Estimates, from a fitted model

For each compound: ML-estimated average volume per atom [Å³ per atom]; ML-estimated melting temperature T_m [K]; ML-estimated thermal conductivity k [W/(m K)]
Cl$_4$Fe$_3$: 20.8, 814, 1.6
O$_6$Rb$_5$Re: 19.62, 1051, 0.9
As2Sr2O5: 16.44, 1206, 1.9
CuLaSn$_4$: 24.8, 1014, 19
monoclinic CsHCP$_2$O$_2$ (P2$_1$/c): 19.52, 616, 1.3
BaGe$_3$H$_2$NiO$_7$: 13.51, 1315, 2.0
C$_{10}$H$_3$F$_5$B: 11.67, 463, 2.9
Na3B5SeO8: 12.20, 1041, 2.6